Machine-learning estimates, not calculations

ML-predicted hybrid DFT (HSE06) run on bixbyite In2O3 (Ia-3), Na on In's site next to Se on O's site finished: binding energy (positive if they attract) (Na_In(-2) + Se_O(+2) → Na_In–Se_O(0)) = 2.5 eV
ML-predicted hybrid DFT (HSE06) run on monoclinic ZrO2 (No. 14), pair made of In at the Zr position and Nb at the Zr position finished: binding energy (positive if they attract) (Fermi level at the conduction band's bottom) = -0.13 eV
ML-hybrid DFT (HSE06) run on Hf1 O2 (No. 29), pair made of C at the O position and In at the Hf position finished: binding energy (positive if they attract) (C_O(0) + In_Hf(-1) → C_O–In_Hf(-1)) = 0.42 eV
ML-predicted hybrid DFT (HSE06) run on zinc-blende GaAs, pair made of Al at the Ga position and Fe at the Ga position finished: binding energy (positive if they attract) (between neutral defects) = 0.03 eV